Learned estimates of DFT results for materials that may not exist:

[ML-r²SCAN+rVV10 with HSE06 band edges] LaGaO3 (120) (orthorhombic perovskite structure)/V (110) interface: Schottky barrier to the conduction band = 1.62 eV
[ML-r²SCAN+rVV10 with HSE06 band edges] orthorhombic In1 S3 Sc1 in Cmc2_1, Cr_In, in the growth environment that most promotes this defect (remark: further charges may be stable): formation energy with the Fermi level at midgap = 0.91 eV